NiAl(110)–MoO3(100) (molybdite type) interface by ML-r2SCAN+rVV10 (remark: this method failed a lab check) -> separation work 1.24 J m⁻²
TiAl(101)–In2O3(110) (bixbyite structure) interface by ML-r2SCAN+rVV10 (remark: this method failed a lab check) -> separation work 2.84 J m⁻²
CuAu(101)–O-terminated PdCoO2(0001) (delafossite type) interface by ML-r2SCAN+rVV10 (remark: this method failed a lab check) -> separation work 2.35 J m⁻²
Bi(0001)–MgB-terminated MgB2(10−14) (aluminium diboride type) interface by ML-r2SCAN+rVV10 (remark: this method failed a lab check) -> separation work 0.88 J m⁻²
Cr(110)–ScN(001) (rock salt type) interface by ML-r2SCAN+rVV10 (remark: this method failed a lab check) -> separation work 1.93 J m⁻²
Re(0001) on Ti2N(111) (anti-rutile structure) by ML-r2SCAN+rVV10 (remark: this method failed a lab check) -> separation work 3.87 J m⁻²
Al(001) on V-ended SrVO3(001) (cubic perovskite structure) by ML-r2SCAN+rVV10 (remark: this method failed a lab check) -> separation work 2.00 J m⁻²
Sn(100)–BeAl2O4(101) (olivine type) interface by ML-r2SCAN+rVV10 (remark: this method failed a lab check) -> separation work 0.63 J m⁻²
Co(0001)–TaSi2(0001) (C40 type) interface by ML-r2SCAN+rVV10 (remark: this method failed a lab check) -> separation work 4.69 J m⁻²
Ru(0001)–LiYF4(112) (scheelite type) interface by ML-r2SCAN+rVV10 (remark: this method failed a lab check) -> separation work 0.62 J m⁻²
Pd(001)–B2O3(01−11) (trigonal boria type) interface by ML-r2SCAN+rVV10 (remark: this method failed a lab check) -> separation work 0.51 J m⁻²
Ru(0001)–Ti-terminated CaTiO3(010) (orthorhombic perovskite type) interface by ML-r2SCAN+rVV10 (remark: this method failed a lab check) -> separation work 1.87 J m⁻²
CuZn(110)–N-terminated Ta2N(−12−11) (ε-Fe2N type) interface by ML-r2SCAN+rVV10 (remark: this method failed a lab check) -> separation work 2.65 J m⁻²
Cd(0001) on WO3(−101) (monoclinic tungsten trioxide structure) by ML-r2SCAN+rVV10 (remark: this method failed a lab check) -> separation work 0.56 J m⁻²
Cu3Au(111)–In2O3(110) (bixbyite structure) interface by ML-r2SCAN+rVV10 (remark: this method failed a lab check) -> separation work 1.48 J m⁻²
AgMg(110)–WO3(−101) (monoclinic tungsten trioxide type) interface by ML-r2SCAN+rVV10 (remark: this method failed a lab check) -> separation work 1.41 J m⁻²